{"formula": "BiLiSe2", "sg": "Pnma", "case": "interstitial Li, in the growth that favours it most", "xc": "ML-r2SCAN+rVV10 with HSE06 band edges", "remark": "further charges may be stable", "formation energy with Fermi level in mid gap [eV]": 0.20}
{"formula": "(121)-oriented PtO surface", "sg": "P4₂/m, No. 84", "xc": "ML-r2SCAN+rVV10", "surface energy [J/m²]": 1.58}
{"formula": "indium on a c-BN(110) substrate", "xc": "ML-r2SCAN", "interface energy [J/m²]": 3.32}
{"formula": "monolayer BiOBr on Sn(101)", "xc": "ML-r2SCAN+rVV10 with HSE06 band edges", "remark": "this method failed a lab check", "electron barrier [eV]": -0.35}